Sr12V7Bi3As2O38 (Pmn21) by ML-r2SCAN → effective mass of electrons 7.6 m_e
a-ZrO2–PbO (67 mol% ZrO2, 33 mol% PbO) by ML-r2SCAN with HSE06's shift (remark: a learned potential made the glass; this method failed a lab check) → predicted band gap energy by the Tauc method 3.57 eV